ML-DFT (r2SCAN) gives Ni66Ta34 glass (remark: a learned potential made the glass) a formation energy of -0.1 eV/atom.